Estimates from a network trained on simulations for materials that may not exist:

## (001)-oriented CdHg$_5$Bi$_3$Ta$_{18}$Co$_3$ surface [Cmm2, No. 35]
ML-r²SCAN results
r2SCAN-calculated hydrogen adsorption energy ΔE_H: 0.06 eV

## In$_2$MgGeAs$_4$ [I$\bar{4}$2m, No. 121], molybdenum substitutional on indium, in the growth that favours it most
ML-r2SCAN+rVV10 with HSE06 band edges results
remark: further charges may be stable
defect formation energy with E$_F$ halfway between the VBM and CBM: 2.38 eV